ML-r2SCAN meta-GGA predicts that AlSi on amorphous ZrO2 with 7 O/nm² between them (remark: a learned potential made the glass) has a work of separation with slabs frozen at the interface geometry of 3.44 J/m2. ML-r2SCAN meta-GGA gives a film of Au3Ru on amorphous HfO2 (remark: a learned potential made the glass) a work of separation with slabs frozen at the interface geometry of 0.70 J/m2. ML-r2SCAN meta-GGA gives a film of crystalline YZrN2 on amorphous SiO2 (remark: a learned potential made the glass) a work of separation with slabs frozen at the interface geometry of 1.64 J/m2. ML-r2SCAN meta-GGA predicts that a film of Pt on amorphous SiO2 (remark: a learned potential made the glass) has a work of separation with slabs frozen at the interface geometry of 0.38 J/m2. ML-r2SCAN meta-GGA predicts that IrOs on amorphous ZrO2 (remark: a learned potential made the glass) has a work of separation with slabs frozen at the interface geometry of 2.26 J/m2. ML-r2SCAN meta-GGA gives a film of crystalline Mo3TaN4 on amorphous HfSiO4, interfacial oxygen 7 nm⁻² (remark: a learned potential made the glass) a work of separation with slabs frozen at the interface geometry of 2.30 J/m2. ML-r2SCAN meta-GGA predicts that crystalline W3VC4 on amorphous Al2O3 (remark: a learned potential made the glass) has a work of separation with slabs frozen at the interface geometry of 1.00 J/m2. ML-r2SCAN meta-GGA predicts that crystalline TaZrN2 on amorphous SiO2 (remark: a learned potential made the glass) has a work of separation with slabs frozen at the interface geometry of 0.64 J/m2. ML-r2SCAN meta-GGA predicts that largely disordered Au3Al on amorphous ZrO2 (remark: a learned potential made the glass) has a work of separation with slabs frozen at the interface geometry of 1.74 J/m2. ML-r2SCAN meta-GGA predicts that Ru3Ti on amorphous HfSiO4 with 7 O/nm² between them (remark: a learned potential made the glass) has a work of separation with slabs frozen at the interface geometry of 1.88 J/m2. ML-r2SCAN meta-GGA predicts that crystalline Mo3HfC4 on amorphous Al2O3 (remark: a learned potential made the glass) has a work of separation with slabs frozen at the interface geometry of 1.17 J/m2. ML-r2SCAN meta-GGA gives a film of crystalline ReWC2 on amorphous Al2O3, interfacial oxygen 4.5 nm⁻² (remark: a learned potential made the glass) a work of separation with slabs frozen at the interface geometry of 2.31 J/m2. ML-r2SCAN meta-GGA gives a film of crystalline Pt3W on amorphous HfSiO4 (remark: a learned potential made the glass) a work of separation with slabs frozen at the interface geometry of 1.36 J/m2. ML-r2SCAN meta-GGA predicts that a film of Al3Pd on amorphous ZrO2 (remark: a learned potential made the glass) has a work of separation with slabs frozen at the interface geometry of 2.01 J/m2. ML-r2SCAN meta-GGA gives a film of V3Al on amorphous Al2O3 (remark: a learned potential made the glass) a work of separation with slabs frozen at the interface geometry of 2.00 J/m2. ML-r2SCAN meta-GGA gives Au3Ag on amorphous HfO2 with 7 O/nm² between them (remark: a learned potential made the glass) a work of separation with slabs frozen at the interface geometry of 2.93 J/m2.